Neural-network predictions (not calculations):

## Fm3̄m Au (111) contact to Fd3̄m MgAl₂O₄ (100)
ML-r2SCAN+rVV10 with HSE06 band edges results
remark: this method failed a lab check
Schottky barrier height for electrons: 3.40 eV

## Rb2Ca3AcLuPb4S11 (space group P-1)
ML-r2SCAN+rVV10 results
electron band mass: 0.47 m₀

## hexagonal Gd₅Ge₃O (space group P6₃/mcm, #193)
ML-HSE06 results
predicted energy gap: 0.00 eV

## triclinic RaCa₃PoAs₂Pt (space group P1̄, #2), neutral platinum vacancy defect (v_Pt), Pt-rich
ML-r2SCAN+rVV10 results
defect formation energy: 1.74 eV

## crystalline HfN on an amorphous ZrO₂ substrate, with 4.5 interfacial O atoms per nm²
ML-r2SCAN results
remark: a learned potential made the glass
unrelaxed W_sep: 5.53 J m-2

## orthorhombic RaSiSSe₂ (space group Pnma, #62)
ML-r2SCAN results
predicted energy gap: 2.61 eV

## triclinic PdMoV(PS₄)₂F₂ (space group P1, #1)
ML-r2SCAN+U results
hole effective mass: 5.9 m₀

## trigonal Pd₂ZrO₆ (space group P3̄m1, #164), (0001) facet
ML-RPBE results
E_ads(H) from RPBE: -1.07 eV

## orthorhombic Y₃Mg₂Sc₃Pd₃ (space group Immm, #71), (100) facet
ML-r2SCAN results
E_vac − EF: 3.27 eV

## monoclinic Ca₂Ti₃O₈ (space group C2/m, #12), (311̄) facet
ML-r2SCAN results
ionization energy: 6.75 eV

## orthorhombic Ca₄SbNSe (space group Cmcm, #63)
ML-r2SCAN+rVV10 results
hole effective mass: 0.46 m₀

## amorphous As97Ta3 oxide
ML-r2SCAN results
remark: a learned potential made the glass
formation energy per atom (ΔEf): -1.81 eV atom⁻¹

## Mn4CoGa3 (space group Pmm2), (111) surface
ML-r2SCAN results
surface energy per unit area: 1.44 J m-2

## amorphous silicon-hydrogen (50 at.% Si and 50 at.% H, density 2.218 g/cm³)
ML-r2SCAN results
remark: a learned potential made the glass
zero-frequency dielectric constant: 12.1

## amorphous Si77Ca23 oxynitride with 35% N
ML-r2SCAN+rVV10 results
remark: a learned potential made the glass
formation energy per atom (E_form): -2.36 eV atom⁻¹

## Gd2Ru2In (space group Immm)
ML-r2SCAN results
modulus of rigidity (G): 30.7 GPa

## Al16FeNi7Ge8 (space group P-3m1)
ML-r2SCAN results
formation enthalpy: -0.28 eV atom⁻¹

## Na3K3CdCl8 (space group R-3m)
ML-r2SCAN results
hole effective mass: 6.4 m₀

## SrYCuTe3 (space group P21/c), (110) surface, from the bulk band edges
ML-HSE06 results
ionization energy: 4.91 eV

## rhombohedral Zn₄InAs₃ (space group R3̄m, #166), (101̄7) facet
ML-r2SCAN results
surface energy per unit area: 0.37 J m-2

## Fm3̄m KCl (100) on Fddd RuAl₂ (111)
ML-r2SCAN+rVV10 with HSE06 band edges results
valence band offset (KCl relative to RuAl₂): -5.07 eV

## rhombohedral ordered Zr₀.₇₅Ti₀.₂₅Fe₂ (space group R3m, #160), (112̄0) facet
ML-r2SCAN results
surface energy per unit area: 2.51 J m-2

## ZrV3Ga2C2 (space group P3m1), V and Zr on each other's sites, charge: 0
ML-r2SCAN results
energy required to interchange two atoms on nearby lattice sites: 0.21 eV

## hexagonal LiCa₂MnGe₃SbTe₈ (space group P6̄m2, #187)
ML-r2SCAN+rVV10 results
hole effective mass: 0.61 m₀